{"compound": "C4H14F5N2Sc", "space_group": "Ibam", "method": "ML-HSE06 hybrid DFT", "predicted E_gap [eV]": 8.5}
{"compound": "intermetallic K3InGa2", "space_group": "Ibam", "method": "ML-HSE06 hybrid DFT", "predicted E_gap [eV]": 0.0}
{"compound": "W7Pt3Mo7Ga4Nb14", "space_group": "F-43m", "method": "ML-r2SCAN meta-GGA", "predicted E_gap [eV]": 0.0}
{"compound": "Ir6Al5Si (iridium aluminum silicide)", "space_group": "P6_3/m", "method": "ML-r2SCAN meta-GGA", "compression modulus [GPa]": 249}
{"compound": "Rh2Sb2Te", "space_group": "P-31m", "method": "ML-r²SCAN+rVV10", "ΔH_f [eV/atom]": -0.4}
{"compound": "CsO9 (cesium oxide)", "space_group": "P6_3/mmc", "system": "(10-10) face", "method": "ML-r2SCAN meta-GGA", "γ_surf [J m⁻²]": 0.1}
{"compound": "CoMoF6", "space_group": "R-3", "system": "(0001) surface, from the bulk band edges", "method": "ML-HSE06 hybrid DFT", "ionisation energy [eV]": 8.3}
{"compound": "P42/mnm FeF2(001) on F-43m GaAs(110), fit 2", "method": "ML-r²SCAN+rVV10 with HSE06 band edges", "hole barrier from the film into the substrate [eV]": -0.9}
{"compound": "CuLa3GeS7", "space_group": "P6_3", "system": "Zr on the La site", "method": "ML-HSE06 hybrid DFT", "remark": "further charges may be stable", "E(+1/0) - E_VBM [eV]": 2.0}
{"compound": "Fm-3m KF(100)/Cmcm AgCuS(010) stack", "method": "ML-r²SCAN+rVV10", "remark": "this method failed a lab check", "W_sep [J m⁻²]": 0.2}
{"compound": "R-3m KYS2(10-14) deposited on P3_121 Te(10-10)", "method": "ML-r²SCAN+rVV10 with HSE06 band edges", "hole barrier from the film into the substrate [eV]": -1.2}
{"compound": "amorphous Ga52Al48 oxide", "method": "ML-HSE06 hybrid DFT", "remark": "a learned potential made the glass", "predicted gap with tail states [eV]": 4.5}
{"compound": "V2GaB2 (vanadium gallium boride)", "space_group": "Aea2", "method": "ML-r2SCAN meta-GGA", "compression modulus [GPa]": 213}
{"compound": "VOBr3", "space_group": "P4_2/mnm", "method": "ML-r²SCAN+rVV10", "predicted E_gap [eV]": 1.1}
{"compound": "BaGaSb (barium gallium antimonide)", "space_group": "P-6m2", "method": "ML-r2SCAN meta-GGA", "ρ(300 K) [uOhm cm]": 81}
{"compound": "bismuth oxide iodide", "space_group": "P4/nmm", "method": "ML-r²SCAN+rVV10", "m_h* [m_0]": 0.9}